Surrogate-model predictions

Crystal	Theory	Remark	Work of separation (WoS) [J m-2]
Fm-3m CdO(100) on R-3m SrNiF6(11-20)	ML-estimated r2SCAN+rVV10	-	0.91
ZrW₂(111) (Fd3̄m) on RbErS₂(101̄4) (R3̄m)	ML-estimated r2SCAN+rVV10	this method failed a lab check: work of separation	1.52
Ti₆O(0001) (P3̄1c) on BN(100) (F4̄3m)	ML-estimated r2SCAN+rVV10	this method failed a lab check: work of separation	5.38
Cu₂SiSe₃(010) (Cc) on Rb₂S(110) (Fm3̄m)	ML-estimated r2SCAN+rVV10	-	0.77
I4/mmm WSi2(110) on R-3m YOF(0001)	ML-estimated r2SCAN+rVV10	this method failed a lab check: work of separation	0.55
P63/mmc NiAs(10-11) on Cmm2 V2MoO8(010)	ML-estimated r2SCAN+rVV10	this method failed a lab check: work of separation	1.36
Im-3m Na(111) on P4/nmm BaHCl(001)	ML-estimated r2SCAN+rVV10	this method failed a lab check: work of separation	0.16
AlTi₄N₃(0001) (P6₃/mmc) on Co₂AlSi₂(0001) (P3̄m1)	ML-estimated r2SCAN+rVV10	-	4.56